Compound  Functional  Remark  Valence band offset ΔEv (positive if lower in the second layer) [eV]
Hg0.5625Zn0.4375S/Hg0.3125Zn0.6875S on GaAs(001)  ML-HSE06+SOC  this method failed a lab check  0.07
In0.125Al0.875P/In0.0625Ga0.9375P on GaP(001)  ML-HSE06+SOC  this method failed a lab check  -0.45